Estimated by a model fitted to DFT

P63/mmc Cr2AlC(0001) on Fm-3m Ir2P(100) / ML-r2SCAN+rVV10 / work of interfacial separation: 6.3 J m⁻²
Li$_{3}$Sb(110) [Fm$\bar{3}$m]/GeSe(100) [Pnma] / ML-r2SCAN+rVV10 / work of interfacial separation: 0.7 J m⁻²
Dy(10$\bar{1}$0) [P6$_{3}$/mmc]/TiSi$_{2}$(010) [Cmcm] / ML-r2SCAN+rVV10 / work of interfacial separation: 3.4 J m⁻²
P-43m Cu3TaSe4(110) on P21/c Pb2O3(100) / ML-r2SCAN+rVV10 / work of interfacial separation: 0.9 J m⁻²
YAg(100) [Pm$\bar{3}$m]/Zr$_{3}$GeO$_{8}$(001) [I$\bar{4}$2m] / ML-r2SCAN+rVV10 (remark: this method failed a lab check: work of separation) / work of interfacial separation: 4 J m⁻²
Sr$_{3}$V$_{2}$O$_{8}$(0001) [R$\bar{3}$m]/B$_{6}$O(0001) [R$\bar{3}$m] / ML-r2SCAN+rVV10 / work of interfacial separation: 1.8 J m⁻²
Fddd TiSi2(010) on C2/c Y2SiO5(11-1) / ML-r2SCAN+rVV10 (remark: this method failed a lab check: work of separation) / work of interfacial separation: 1.2 J m⁻²
Ti$_{3}$AlN(110) [Pm$\bar{3}$m]/Y$_{2}$Si$_{2}$O$_{7}$(010) [C2/m] / ML-r2SCAN+rVV10 (remark: this method failed a lab check: work of separation) / work of interfacial separation: 2.7 J m⁻²
TiS$_{2}$(0001) [P$\bar{3}$m1]/AgScSe$_{2}$(10$\bar{1}$0) [P$\bar{3}$m1] / ML-r2SCAN+rVV10 / work of interfacial separation: 0.3 J m⁻²
Fd-3m NdPt2(110) on P42/mnm Ti2N(111) / ML-r2SCAN+rVV10 / work of interfacial separation: 3.7 J m⁻²
HfN(100) [Fm$\bar{3}$m]/Cs$_{2}$O(10$\bar{1}$4) [R$\bar{3}$m] / ML-r2SCAN+rVV10 (remark: this method failed a lab check: work of separation) / work of interfacial separation: 1 J m⁻²
Al(001) on V2C(111) (ζ-Fe2N structure) / ML-r2SCAN+rVV10 (remark: this method has passed no lab check, and failed one on pairs that react) / work of separation (WoS): 3.4 J m⁻²
InGaSb$_{2}$(100) [P$\bar{4}$m2] [zincblende (110)]/AgGaSe$_{2}$(101) [I$\bar{4}$2d] / ML-r2SCAN+rVV10 / work of interfacial separation: 0.6 J m⁻²
NdZn(110) [Pm$\bar{3}$m]/RbErO$_{2}$(10$\bar{1}$4) [R$\bar{3}$m] / ML-r2SCAN+rVV10 (remark: this method failed a lab check: work of separation) / work of interfacial separation: 1.2 J m⁻²
LaPd$_{3}$(100) [Pm$\bar{3}$m]/Hf$_{5}$Te$_{4}$(110) [I4/m] / ML-r2SCAN+rVV10 / work of interfacial separation: 2.2 J m⁻²
LiI(100) [Fm$\bar{3}$m]/PrOBr(001) [P4/nmm] / ML-r2SCAN+rVV10 / work of interfacial separation: 0.4 J m⁻²
ErMg(110) [Pm$\bar{3}$m]/AlSb(110) [F$\bar{4}$3m] / ML-r2SCAN+rVV10 (remark: this method failed a lab check: work of separation) / work of interfacial separation: 1.8 J m⁻²
CrB(021) [Cmcm]/BeF$_{2}$(10$\bar{1}$0) [P3$_{1}$21] / ML-r2SCAN+rVV10 (remark: this method failed a lab check: work of separation) / work of interfacial separation: 0.8 J m⁻²
VTc(100) [Pm$\bar{3}$m]/GeO$_{2}$(100) [P4$_{2}$/mnm] / ML-r2SCAN+rVV10 (remark: this method failed a lab check: work of separation) / work of interfacial separation: 3.3 J m⁻²
Pd(001) on PdSi(111) (MnP structure) / ML-r2SCAN+rVV10 (remark: this method has passed no lab check, and failed one on pairs that react) / work of separation (WoS): 4.1 J m⁻²
In(110) [I4/mmm]/Ca$_{3}$Ti$_{2}$O$_{7}$(100) [Cmc2$_{1}$] / ML-r2SCAN+rVV10 (remark: this method failed a lab check: work of separation) / work of interfacial separation: 0.7 J m⁻²
Na(110)–Ga$_{2}$O$_{3}$(0001) (corundum type) interface / ML-r2SCAN+rVV10 (remark: this method failed a lab check: a work of adhesion's change between two substrates) / work of separation (WoS): 1.5 J m⁻²
P6/mmm ThNi2(10-10) on Pnma Sb2S3(101) / ML-r2SCAN+rVV10 (remark: this method failed a lab check: work of separation) / work of interfacial separation: 2.6 J m⁻²
NaI(100) [Fm$\bar{3}$m]/NaBr(110) [Fm$\bar{3}$m] / ML-r2SCAN+rVV10 / work of interfacial separation: 0.2 J m⁻²